* YMg (110)/Lu₂Si₂O₇ (110) Schottky contact: ML-r²SCAN+rVV10 with HSE06 band edges (remark: this method failed a lab check) Φ_Bp 5.43 eV
* ZrGe (110)/rhombohedral LaAlO₃ (10-14) Schottky contact: ML-r²SCAN+rVV10 with HSE06 band edges (remark: this method failed a lab check) Φ_Bp 4.11 eV
* hexagonal Co (0001)/tetragonal BaTiO₃ (100) Schottky contact: ML-r²SCAN+rVV10 with HSE06 band edges (remark: this method failed a lab check) Φ_Bp 2.94 eV
* V₂AlC (0001)/AlN (10-10) Schottky contact: ML-r²SCAN+rVV10 with HSE06 band edges (remark: this method failed a lab check) Φ_Bp 3.23 eV
* R-3m Sb(0001) on Pnma SrSnO3(010): ML-r²SCAN+rVV10 with HSE06 band edges (remark: this method failed a lab check) Φ_Bp 2.73 eV
* MnAl (101)/MgS (100) Schottky contact: ML-r²SCAN+rVV10 with HSE06 band edges (remark: this method failed a lab check) Φ_Bp 2.72 eV
* Pr (0001)/LuNiSb (110) Schottky contact: ML-r²SCAN+rVV10 with HSE06 band edges (remark: this method failed a lab check; 4f levels left out) Φ_Bp 0.09 eV
* Cr₂AlC (0001)/AgInTe₂ (001) Schottky contact: ML-r²SCAN+rVV10 with HSE06 band edges (remark: this method failed a lab check) Φ_Bp 0.34 eV